compound; space group; system; theory; remark; result
hexagonal ZnTiTa(AsO4)3; P6_3/mmc; -; ML-r2SCAN+U; -; bulk modulus 124 GPa
Pt3SiBi2; Cmcm; (100) surface; ML-r²SCAN; -; adsorption energy of CO by r2SCAN -0.97 eV
tetragonal Ca2Mg3Hg15Te20; I-42m; -; ML-HSEsol; without LO-TO splitting; highest zone-center phonon frequency 277 cm-1
tetragonal HfMnZn6; P4/mmm; -; ML-r²SCAN; -; bulk modulus 102 GPa
monoclinic Mg2Ni2Nb3; C2/m; -; ML-r²SCAN; -; plasma frequency 3.32 eV
amorphous Hf0.8Y0.2O1.9/Ga2AsP gate stack; -; -; ML-r2SCAN with hybrid band edges; "a learned potential made the glass; this method failed a lab check"; electron barrier 1.67 eV
rhombohedral Al2O3; R-3c; Mg on the Al site; ML-r2SCAN with HSE06 band edges; further charges may be stable; transition level above valence band (0/-1) 1.39 eV
CaZrO3; I4/mcm; O vacancy; ML-r2SCAN with HSE06 band edges; further charges may be stable; transition level above valence band (+1/0) 4.53 eV